junction between InGaSb (12.5% In) and GaSb on InP(001) / ML-HSE06 + spin-orbit coupling (remark: this method failed a lab check) / ΔEc (second layer relative to the first layer) 0.11 eV
junction between AlGaAs (25% Al) and GaAsP (43.75% P) on GaAs(001) / ML-HSE06 + spin-orbit coupling (remark: this method failed a lab check) / ΔEc (second layer relative to the first layer) 0.07 eV
junction between AlGaN (18.75% Al) and InAs on GaN(10−10) / ML-HSE06 + spin-orbit coupling (remark: this method failed a lab check) / ΔEc (second layer relative to the first layer) -0.97 eV
Zn0.3125Cd0.6875Se/In0.5625Al0.125Ga0.3125As on GaSb(001) / ML-HSE06 + spin-orbit coupling (remark: this method failed a lab check) / ΔEc (second layer relative to the first layer) -0.21 eV
InAs0.125P0.4375Sb0.4375/In0.25Al0.75As on In0.875Al0.125As(001) / ML-HSE06 + spin-orbit coupling (remark: this method failed a lab check) / ΔEc (second layer relative to the first layer) 0.52 eV
junction between AlGaAs (6.25% Al) and ZnSSe (43.75% Se) on GaAs(001) / ML-HSE06 + spin-orbit coupling (remark: this method failed a lab check) / ΔEc (second layer relative to the first layer) 0.12 eV
junction between ZnCdSe (50% Zn) and Hg0.625Zn0.375S0.75Te0.25 on In0.75Al0.25As(001) / ML-HSE06 + spin-orbit coupling (remark: this method failed a lab check) / ΔEc (second layer relative to the first layer) -0.68 eV
junction between GaAsSb (93.75% Sb) and Hg0.5Zn0.5Se0.3125Te0.6875 on InP(001) / ML-HSE06 + spin-orbit coupling (remark: this method failed a lab check) / ΔEc (second layer relative to the first layer) -0.62 eV
junction between AlGaAs (18.75% Al) and In0.3125Ga0.6875As0.6875Sb0.3125 on GaAs(110) / ML-HSE06 + spin-orbit coupling (remark: this method failed a lab check) / ΔEc (second layer relative to the first layer) -0.26 eV
junction between AlGaAs (56.25% Al) and Al0.9375Ga0.0625As0.875P0.125 on GaAs(001) / ML-HSE06 + spin-orbit coupling (remark: this method failed a lab check) / ΔEc (second layer relative to the first layer) -0.27 eV
junction between InGaP (43.75% In) and SiGe (31.25% Ge) on Ge(001) / ML-HSE06 + spin-orbit coupling (remark: this method failed a lab check) / ΔEc (second layer relative to the first layer) -0.59 eV
junction between InGaSb (18.75% In) and MgSeTe (87.5% Te) on ZnTe(001) / ML-HSE06 + spin-orbit coupling (remark: this method failed a lab check) / ΔEc (second layer relative to the first layer) 0.84 eV
junction between ZnMgSe (81.25% Zn) and GaAs on GaAs(001) / ML-HSE06 + spin-orbit coupling (remark: this method failed a lab check) / ΔEc (second layer relative to the first layer) -0.12 eV
junction between AlAsSb (18.75% Sb) and InSb on In0.125Al0.875As(001) / ML-HSE06 + spin-orbit coupling (remark: this method failed a lab check) / ΔEc (second layer relative to the first layer) -0.40 eV
junction between Si and InGaP (56.25% In) on Si0.03125Ge0.96875(110) / ML-HSE06 + spin-orbit coupling (remark: this method failed a lab check) / ΔEc (second layer relative to the first layer) 0.49 eV
In0.0625Al0.9375Sb/AlAs0.125Sb0.875 on InP(001) / ML-HSE06 + spin-orbit coupling (remark: this method failed a lab check) / ΔEc (second layer relative to the first layer) 0.02 eV
junction between Ge and Zn0.125Mg0.875S0.0625Se0.9375 on Ge0.9Sn0.1(110) / ML-HSE06 + spin-orbit coupling (remark: this method failed a lab check) / ΔEc (second layer relative to the first layer) 0.54 eV
junction between InGaAs (50% In) and Al0.25Ga0.75As0.25Sb0.75 on InAs(110) / ML-HSE06 + spin-orbit coupling (remark: this method failed a lab check) / ΔEc (second layer relative to the first layer) 0.88 eV
junction between AlGaN (18.75% Al) and In0.125Al0.4375Ga0.4375N on Al0.1875Ga0.8125N(0001) / ML-HSE06 + spin-orbit coupling (remark: this method failed a lab check) / ΔEc (second layer relative to the first layer) -0.12 eV
junction between Al0.6875Ga0.3125As0.3125P0.6875 and Ge on GaAs0.375P0.625(001) / ML-HSE06 + spin-orbit coupling (remark: this method failed a lab check) / ΔEc (second layer relative to the first layer) 0.17 eV
junction between InAsP (68.75% P) and In0.75Al0.25As0.25P0.75 on GaSb(110) / ML-HSE06 + spin-orbit coupling (remark: this method failed a lab check) / ΔEc (second layer relative to the first layer) 0.23 eV
junction between SiGe (40.625% Ge) and SiGe (50% Ge) on Si0.25Ge0.75(001) / ML-HSE06 + spin-orbit coupling (remark: this method failed a lab check) / ΔEc (second layer relative to the first layer) 0.09 eV
junction between In0.5625Al0.4375As0.8125P0.1875 and InAlAs (37.5% In) on InP(001) / ML-HSE06 + spin-orbit coupling (remark: this method failed a lab check) / ΔEc (second layer relative to the first layer) 0.19 eV
junction between GaAsP (68.75% P) and In0.5625Ga0.4375As0.375P0.625 on MgSe(001) / ML-HSE06 + spin-orbit coupling (remark: this method failed a lab check) / ΔEc (second layer relative to the first layer) -0.17 eV
junction between Ge and In0.5625Al0.25Ga0.1875As on InP(001) / ML-HSE06 + spin-orbit coupling (remark: this method failed a lab check) / ΔEc (second layer relative to the first layer) 0.08 eV
junction between GaSb and Ge on GaAs(001) / ML-HSE06 + spin-orbit coupling (remark: this method failed a lab check) / ΔEc (second layer relative to the first layer) -0.11 eV
junction between SiGe (31.25% Ge) and SiSn (3.125% Sn) on Ge(110) / ML-HSE06 + spin-orbit coupling (remark: this method failed a lab check) / ΔEc (second layer relative to the first layer) -0.15 eV
junction between InPSb (25% Sb) and In0.5Ga0.5As0.9375P0.0625 on InP(110) / ML-HSE06 + spin-orbit coupling (remark: this method failed a lab check) / ΔEc (second layer relative to the first layer) -0.26 eV
junction between InAlAs (43.75% In) and Cd0.1875Zn0.8125S0.4375Se0.5625 on GaAs(001) / ML-HSE06 + spin-orbit coupling (remark: this method failed a lab check) / ΔEc (second layer relative to the first layer) -0.26 eV
junction between CdSSe (62.5% Se) and GaAsSb (68.75% Sb) on InP(001) / ML-HSE06 + spin-orbit coupling (remark: this method failed a lab check) / ΔEc (second layer relative to the first layer) 0.59 eV
junction between In0.1875Al0.6875Ga0.125As and In0.0625Al0.8125Ga0.125As on GaAs(001) / ML-HSE06 + spin-orbit coupling (remark: this method failed a lab check) / ΔEc (second layer relative to the first layer) -0.04 eV
InP0.5625Sb0.4375/In0.125Al0.625Ga0.25As0.375Sb0.625 on Al0.5Ga0.5As0.25Sb0.75(001) / ML-HSE06 + spin-orbit coupling (remark: this method failed a lab check) / ΔEc (second layer relative to the first layer) 0.73 eV